Machine-learning estimates for real and hypothetical materials (not calculations).

orthorhombic VSbF6 [Pnma]
functional: ML-r2SCAN+U shifted to the HSE06 gap
predicted absorption onset relative to the band gap: 0.189 eV

monoclinic RuPdCoGd [C2]
functional: ML-r2SCAN
Ranganathan–Ostoja-Starzewski anisotropy index: 0.97

orthorhombic WK3N3 [Cmcm]
functional: ML-r2SCAN shifted to the HSE06 gap
long-wavelength birefringence: 0.188

trigonal CoSrO2 [P3_121], for T = 300 K
functional: ML-r2SCAN+U
lattice thermal conductivity κl in the c direction: 2.99 W/m·K